Estimates for ideal, clean interfaces

* marcasite-type NiSb2(010)/tetragonal CuInS2(103) interface: estimated r2SCAN+rVV10 (remark: this method failed a lab check: work of separation) ideal work of separation (W_sep) 0.97 J/m²
* Na(110)/InTaO4(010) interface: estimated r2SCAN+rVV10 (remark: this method failed a lab check: a work of adhesion's change between two substrates) separation work 1.58 J/m²